Task: estimate the ML-r2SCAN+rVV10 result for InN2(20-21) (space group No. 194).
Answer: surface energy 0.90 J/m²